Estimates for ideal, clean interfaces

Crystal & Theory & Remark & Result \\
\hline
Pcca BiGaO3(001) on Pmc21 InGaN2(010) [wurtzite (10-10)] & estimated r²SCAN+rVV10 & - & ideal work of separation (W$_{sep}$) 1.6 J m⁻² \\
bcc K(110) deposited on orthorhombic LiC(101) & estimated r²SCAN+rVV10 & this method failed a lab check: work of separation & ideal work of separation (W$_{sep}$) 0.42 J m⁻² \\
Fd-3m LaMg2(100) on Pm-3m AuZn(110) & estimated r²SCAN+rVV10 & - & ideal work of separation (W$_{sep}$) 2.46 J m⁻² \\
cubic SrHg(100) deposited on cubic TiCoSb(110) & estimated r²SCAN+rVV10 & this method failed a lab check: work of separation & ideal work of separation (W$_{sep}$) 1.88 J m⁻² \\
I4/mmm NbGa3(101) on Fm-3m Au(110) & estimated r²SCAN+rVV10 & - & ideal work of separation (W$_{sep}$) 2.66 J m⁻² \\
hexagonal Pd$_{2}$Si(0001) deposited on tetragonal La$_{2}$Pd$_{2}$O$_{5}$(100) & estimated r²SCAN+rVV10 & this method failed a lab check: work of separation & ideal work of separation (W$_{sep}$) 1.56 J m⁻² \\
hexagonal AlB$_{2}$(10$\bar{1}$1) deposited on trigonal Ge$_{2}$As$_{2}$Te$_{5}$(0001) & estimated r²SCAN+rVV10 & this method failed a lab check: work of separation & ideal work of separation (W$_{sep}$) 0.56 J m⁻² \\
orthorhombic ScSi(001) deposited on olivine-type Ca$_{2}$GeO$_{4}$(010) & estimated r²SCAN+rVV10 & this method failed a lab check: work of separation & ideal work of separation (W$_{sep}$) 1.44 J m⁻² \\
Fm-3m DyH2(110) on P4/mbm Ta3B2(110) & estimated r²SCAN+rVV10 & - & ideal work of separation (W$_{sep}$) 2.79 J m⁻² \\
hexagonal Ru(0001) deposited on InSe(0001) [P6$_{3}$/mmc] & estimated r²SCAN+rVV10 & this method failed a lab check: work of separation & ideal work of separation (W$_{sep}$) 1.21 J m⁻² \\
Fm-3m Co(110) on P-6m2 NbN(10-11) & estimated r²SCAN+rVV10 & - & ideal work of separation (W$_{sep}$) 3.83 J m⁻² \\
I4/mmm Sr2TiO4(001) on F-43m AgI(110) & estimated r²SCAN+rVV10 & - & ideal work of separation (W$_{sep}$) 0.35 J m⁻² \\
bcc Mo(110) deposited on monoclinic HfS$_{3}$(001) & estimated r²SCAN+rVV10 & this method failed a lab check: work of separation & ideal work of separation (W$_{sep}$) 3.04 J m⁻² \\
bcc K(110) deposited on cubic HoTl(111) & estimated r²SCAN+rVV10 & - & ideal work of separation (W$_{sep}$) 0.87 J m⁻² \\
Amm2 BaTiO3(010) on Pm-3m RbCaF3(110) & estimated r²SCAN+rVV10 & - & ideal work of separation (W$_{sep}$) 1.13 J m⁻² \\
P63/mmc AuSn(10-10) on P4/mmm CoPt(001) & estimated r²SCAN+rVV10 & - & ideal work of separation (W$_{sep}$) 2.73 J m⁻² \\
hexagonal Nb$_{3}$Se$_{4}$(11$\bar{2}$0) deposited on tetragonal Nb$_{4}$N$_{5}$(100) & estimated r²SCAN+rVV10 & - & ideal work of separation (W$_{sep}$) 1.21 J m⁻² \\
antiperovskite Ti$_{3}$InN(100) deposited on tetragonal TiAl$_{3}$(001) & estimated r²SCAN+rVV10 & - & ideal work of separation (W$_{sep}$) 3.44 J m⁻² \\
cubic Mo$_{3}$Ge(100) deposited on orthorhombic V$_{3}$B$_{4}$(001) & estimated r²SCAN+rVV10 & - & ideal work of separation (W$_{sep}$) 5.18 J m⁻² \\
β-W(111) deposited on orthorhombic Ag$_{3}$Sn(100) & estimated r²SCAN+rVV10 & - & ideal work of separation (W$_{sep}$) 3.28 J m⁻² \\
WC-type ZrTe(10$\bar{1}$0) deposited on perovskite YScO$_{3}$(001) & estimated r²SCAN+rVV10 & this method failed a lab check: work of separation & ideal work of separation (W$_{sep}$) 0.51 J m⁻² \\
Pmmn TaNi3(001) on C2/m TaTe2(20-1) & estimated r²SCAN+rVV10 & - & ideal work of separation (W$_{sep}$) 1.67 J m⁻² \\
Pbcn V2C(110) on I-43m Pd16S7(110) & estimated r²SCAN+rVV10 & - & ideal work of separation (W$_{sep}$) 4.72 J m⁻² \\
hexagonal MoC(10$\bar{1}$0) deposited on tetragonal SrS$_{2}$(001) & estimated r²SCAN+rVV10 & this method failed a lab check: work of separation & ideal work of separation (W$_{sep}$) 1.99 J m⁻² \\
Fm-3m Ag(110) on Fm-3m VN(100) & estimated r²SCAN+rVV10 & - & ideal work of separation (W$_{sep}$) 1.4 J m⁻² \\
Pm-3m TbHg(110) on I4/mmm Cs2HgO2(110) & estimated r²SCAN+rVV10 & this method failed a lab check: work of separation & ideal work of separation (W$_{sep}$) 1.55 J m⁻² \\
Ni(111) on matlockite-type BiOCl(001) & estimated r²SCAN+rVV10 & this method failed a lab check: a work of adhesion's change between two substrates & separation work 0.52 J m⁻² \\
P4/mbm YB4(001) on I4/mmm Ba2ZrS4(001) & estimated r²SCAN+rVV10 & this method failed a lab check: work of separation & ideal work of separation (W$_{sep}$) 2.11 J m⁻² \\
P63/mmc AlTi4N3(0001) on Pm-3m PrCd(111) & estimated r²SCAN+rVV10 & - & ideal work of separation (W$_{sep}$) 2.64 J m⁻² \\
P-31m SrSb2O6(11-20) on P63mc GaN(10-10) & estimated r²SCAN+rVV10 & - & ideal work of separation (W$_{sep}$) 2.18 J m⁻² \\
rutile IrO$_{2}$(110) deposited on fluorite-type PtIn$_{2}$(110) & estimated r²SCAN+rVV10 & - & ideal work of separation (W$_{sep}$) 2.47 J m⁻² \\
rhombohedral PdCoO$_{2}$(0001) deposited on cubic RbAu(110) & estimated r²SCAN+rVV10 & this method failed a lab check: work of separation & ideal work of separation (W$_{sep}$) 1.74 J m⁻² \\